Rough figures, taken from calculations and perturbed at random.

Result for Br_i migration in wurtzite AlN (-1 charge state) (remark: r2SCAN's barrier changed by +0.30 eV from the smaller supercell to the larger, so it may not be converged in the cell's size), approximate HSE06 hybrid DFT level, migration energy barrier E_m parallel to the (0 0 1) plane: 1.3 eV.
Approximate r2SCAN meta-GGA predicts the [0 0 1] migration barrier for Be migration by the interstitial mechanism in Si3N4 (P63/m, β-phase, charge +2) to be about 0.17 eV.
Method: approximate HSE06 hybrid DFT; property: 3D migration barrier; structure: vacancy-assisted diffusion of substitutional lanthanum on boron sites in zinc-blende BAs (-3 charge state); value: 2.94 eV.
When Br_i migration in β-Si3N4 (+1 charge state) is treated with approximate HSE06 hybrid DFT, the [0 0 1] migration barrier is about 0.89 eV.
For Ga migration by the vacancy mechanism in ZrN (Fm-3m, rock-salt, on Zr's site, paired with a vacancy of Zr) (remark: The lowest form has the vacancy as far from the guest as the definition allows, so they may repel, and be kept together only by the definition), we find the approximate r2SCAN meta-GGA 3D migration barrier to be 3.5 eV.
We consider Al migration by the vacancy mechanism in MgO (Fm-3m, rock-salt, on Mg's site, paired with a vacancy of Mg, charge -1), for which the approximate r2SCAN meta-GGA 3D migration barrier is about 2.6 eV.
At the approximate r2SCAN meta-GGA level, the 3D migration barrier for Li_i migration in tetragonal SrTiO3 (+1 charge state) is 0.55 eV.
